Surrogate-model predictions

Calculations on Sn hopping via vacancies in SiC (P63mc) (4H, on C's site, paired with a vacancy of C, charge -2) with surrogate r2SCAN yield a migration barrier of 4.28 eV.

With surrogate HSE06, we obtain for I on O's site next to Ta on Hf's site in monoclinic HfO2 (P21/c) (remark: shallow levels aren't counted) a thermodynamic charge transition level (+2/+1) from the valence band of 4.04 eV.